Estimated by a model fitted to DFT

Within estimated r2SCAN+rVV10, Bi(0001) on a Nb₂C(0001) (anti-CdI2 structure) substrate (remark: this method has passed no lab check, and failed one on pairs that react) is found to have a work of separation of 2.14 J/m2.